formula & method & remark & result \\
\hline
amorphous Si55Al39Ti6 oxide & ML-r2SCAN+rVV10 & a learned potential made the glass & elastic modulus (E) 84 GPa \\
junction between LaInO3 and YScO3 (substrate: Sr0.5Pb0.5HfO3(001)) & an ML model of a dielectric-dependent hybrid+SOC & this method failed a lab check & CBM of the second layer relative to the first layer 1.36 eV \\